Surrogate-model predictions

Task: estimate the surrogate HSE06 result for vacancy-assisted diffusion of substitutional Ta on Al sites in θ-Al2O3 (singly negative).
Answer: migration barrier 2.82 eV

Task: estimate the ML-r2SCAN result for migration of the Y interstitial in β-Ga2O3 (triply positive).
Answer: migration barrier 1.04 eV

Q: What does ML-HSE06 give for Be on Hf's site next to Y on Hf's site in monoclinic HfO2 (space group P21/c) (remark: shallow levels aren't counted)?
A: The trap level E_t − E_v (+2/+1) is 0.18 eV.

Task: estimate the ML-predicted HSE06 result for a complex of Ca on the Al site and Ni at an interstitial site in 2H-AlN.
Answer: binding energy (isolated defects minus complex) for (Ca_Al-Ni_i)[+2] formed from Ca_Al[0] + Ni_i[+2] 0.77 eV

Task: estimate the ML-estimated HSE06 result for a complex of Li on the Ga site and Y on the Ga site in wurtzite GaN (space group P6_3mc, #186).
Answer: binding energy (isolated defects minus complex) for neutral defects 0.35 eV

Task: estimate the ML-predicted HSE06 result for a complex of Ga on the Si site and Sb on the C site in 4H-SiC (remark: shallow levels aren't counted).
Answer: trap level E_t − E_v (+1/0) 0.7 eV

Q: What does ML-HSE06 give for Ba on Zn's site next to a vacancy of Ga in InGaZnO4 (space group P2/m) (an ordered alloy)?
A: The binding energy (isolated defects minus complex) for Fermi level at the conduction band minimum is 0.67 eV.